a-Zr-Si-H (39 at.% Si and 3 at.% H, balance Zr, density 2.305 g/cm³) / ML-r2SCAN+rVV10 (remark: a learned potential made the glass) / formation energy -0.5 eV atom⁻¹
orthorhombic Gd5Si4(1 0 0) slab (Pnma, #62) / ML-r2SCAN meta-GGA / electron work function 3.1 eV
a-Si-Ta-La-O (cation ratio Si:Ta:La = 62:25:13) / an ML model of a learned potential / ρ 4.0 g/cm^3
hexagonal Ba3Te2O9 (P6_3/mmc, #194), fluorine at the tellurium position (F_Te) / an ML model of the study of a defect (r2SCAN, against HSE06's band edges, with one trapped carrier's self-interaction removed) (remark: further charges may be stable) / mid-gap defect formation energy in the most favourable chemical-potential limit 5.0 eV
a-Ge-Y-Al-O (cation ratio Ge:Y:Al = 60:24:16) / ML-r2SCAN meta-GGA (remark: a learned potential made the glass) / formation energy -2.6 eV atom⁻¹
SiGe(110) covered by ReO3 / ML-r2SCAN with HSE06 band edges (remark: this method failed a lab check) / n-type SBH 0.7 eV
amorphous Hf85Mg12Al3 oxide / ML-r2SCAN meta-GGA (remark: a learned potential made the glass) / low-frequency dielectric constant 18
monoclinic CuPb2Br6(1 1 1) slab (P2_1/c, #14), from the bulk band edges / ML-HSE06 hybrid DFT / ionization potential 7.3 eV
Ni-Si-B amorphous alloy (21 at.% Si and 17 at.% B, balance Ni) / ML-r2SCAN meta-GGA (remark: a learned potential made the glass) / formation energy -0.3 eV atom⁻¹
monoclinic Ga4LaAc6N11 (P2_1/c, #14) / ML-r2SCAN meta-GGA / modulus of rigidity 52 GPa
triclinic ordered In0.25Ga0.75Te0.375Se0.125S2.5 (P-1, #2) / ML-HSE06 hybrid DFT / estimated band-gap energy 2.2 eV
SNbAlC (P-6m2) / ML-r2SCAN meta-GGA / Drude plasma frequency 1.7 eV
monoclinic MgSiSe3 (C2/c, #15) / ML-r2SCAN meta-GGA / low-frequency dielectric constant 9
WSi2N4 monolayer/Ta(110) / ML-r2SCAN+rVV10 / energy per unit area to separate the interface into unrelaxed slabs 0.3 J m-2
trigonal WBiBaNaO6 (P31m, #157), at 300 K / ML-r2SCAN meta-GGA / κ_L (isotopically pure) 1.4 W/m-K
monoclinic HfCsAsTe (P2_1/m, #11) / ML-HSE06 hybrid DFT / estimated band-gap energy 0.3 eV
GaPt4Ge3 (P4/mmm) / ML-r2SCAN+rVV10 / bulk modulus K 165 GPa
monoclinic La3Cs4SbCl16(0 1 0) slab (C2/c, #15) / ML-r2SCAN+rVV10 / ionization potential 6.2 eV
a-Si-Sb-Se-Te (29 at.% Sb, 19 at.% Se and 17 at.% Te, balance Si) / ML-r2SCAN+rVV10 (remark: a learned potential made the glass) / elastic modulus 32 GPa
orthorhombic VOTe (Pmmn, #59) / ML-r2SCAN+rVV10 / Drude plasma frequency 4.5 eV
Mg5Pt6In (Immm) / ML-r2SCAN meta-GGA / Drude plasma frequency 6.6 eV
trigonal V4Ti3GeO10 (P-31m, #162) / ML-r2SCAN+U / estimated band-gap energy 0.7 eV
monoclinic WGaN3 (Cm, #8), oxygen at the nitrogen position (O_N) / ML-HSE06 hybrid DFT (remark: further charges may be stable) / (0/+1) CTL above the VBM 2.1 eV
Pna21 ZnGeN2(010) on F-43m InSb(110) / ML-r2SCAN+rVV10 with HSE06 band edges / valence band offset (ZnGeN2 relative to InSb) -1.7 eV
α-In2Se3 monolayer (tetrahedral In down)/TiN(100) / ML-r2SCAN+rVV10 / energy per unit area to separate the interface into unrelaxed slabs 0.6 J m-2
triclinic C10H15AuLiOP (P-1, #2) / ML-r2SCAN+rVV10 / electron effective mass m* 3 mₑ
LuMg(100) [Pm-3m]/MnSe(100) [Fm-3m] junction / ML-r2SCAN+rVV10 (remark: this method failed a lab check) / work of separation per unit area 2.1 J m-2
SrO(100) [Fm-3m] on top of Sr3Ti2O7(001) [I4/mmm] / ML-r2SCAN+rVV10 with HSE06 band edges / valence band offset (SrO relative to Sr3Ti2O7) -0.2 eV
YBSe (P21/m) / ML-r2SCAN meta-GGA / estimated band-gap energy 0.0 eV
Os(0001) deposited on orthorhombic perovskite-structured LaInO3(100) / ML-r2SCAN+rVV10 with HSE06 band edges / n-type SBH 1.6 eV
Mg3MnSi2O9 (P-3m1) / ML-HSE06 hybrid DFT / optical permittivity ε_opt 4.1
amorphous Ba46Al36Si13Pt5 oxide / ML-r2SCAN+rVV10 (remark: a learned potential made the glass) / elastic modulus 57 GPa